A fitted model's guesses for materials that may not exist

At the ML-r2SCAN level, Pd2Pt3Si4 in Cmce, No. 64 shows a rms Fermi velocity of 6.20 ×10⁵ m/s. According to ML-r2SCAN, against HSE06's band edges, Sc_i in Y2W3O12 in R-3c, No. 167 has a defect's deepest level, from the nearer band edge of 2.12 eV. At the ML-r2SCAN level, Ba4La3Mg7In2Pt6 in C2/m, No. 12 shows a resistivity times mean free path of 28.0 ×10⁻¹⁶ Ω m². At the ML-r2SCAN level, SrCoCuGe2 in I-4m2, No. 119 shows a states at Fermi level of 0.365 per eV per atom. According to ML-r2SCAN+rVV10 and PBEsol+U, Y2MgSe4 in Fd-3m, No. 227 has a refractive index of 2.47. At the ML-r2SCAN level, CaNa2GeF8 in P2/m shows a volume of 12.9 Å³ per atom. According to ML-r2SCAN + SOC, Pd2La2ZnTi3O12 in P-3, No. 147 has a valence spin splitting coefficient α of 0.0000 eV Å. According to ML-r2SCAN, Ti2TePdIn2 in I-42d, No. 122 has a universal anisotropy index of 0.227. At the ML-r2SCAN level, In10Pd16Be14Zn4Al in I4/m, No. 87 shows a net moment of 0.000 μB per atom. At the ML-r2SCAN level, Y5Ni6Ru4 in P2/c, No. 13 shows an elastic constant (C44) of 45.1 GPa. At the ML-r2SCAN level, CrSi2Te6Mo3Ir in P2_1/c, No. 14 shows an electron mass (along c) of 1.25 m_e. At the ML-r2SCAN+rVV10 level, BaZnSnSe4 in Cc, No. 9 shows an electron mass (along c) of 0.40 m_e. At the ML-r2SCAN level, Lu3HfZr3O12F in P6_3, No. 173 (at T = 300 K) shows a median free path (heat carriers) of 16.6 nm. At the ML-r2SCAN level, K2Pr4Cu4Se9 in C2/m, No. 12 shows an elastic constant (C33) of 86 GPa. According to ML-r2SCAN, Ta6Nb3B3C4 in Cmmm, No. 65 has a Debye temperature of 566 K. According to ML-DD-r2SCANH with spin-orbit coupling, BaGd2MgO5 in P4/mbm, No. 127 has an excess of the least direct gap over the band gap by DD-r2SCANH of 0.037 eV. At the ML-r2SCAN level, Y2TiCrO8 in C2/m, No. 12 shows a highest polar longitudinal frequency of 952 cm-1. According to ML-r2SCAN, LaHgSbO in P4/nmm has a highest longitudinal phonon frequency at gamma of 455 cm-1. According to ML-r2SCAN, MgBe3Zn2Te4S2 in Pmm2, No. 25 has a strongest infrared line's intensity of 950 km/mol. At the ML-r2SCAN level, phe-BeP2N4 (at T = 300 K) shows a tunnelling percent of conductivity of 0.4. According to ML-r2SCAN shifted to the HSE06 gap, K4TlVMo2O12 in P-3, No. 147 has a predicted onset above band gap of 0.057 eV. According to ML-r2SCAN + SOC, Hf2SiN4 in Imma, No. 74 has a conduction spin splitting of 0.0 meV. According to ML-r2SCAN+rVV10, Rb2CoS2 in Ibam, No. 72 has an isochoric specific heat at 298 K of 0.400 J/(g K). According to ML-r2SCAN + SOC, Ba2NpO3N in Immm has a valence spin splitting coefficient α of 0.0000 eV Å.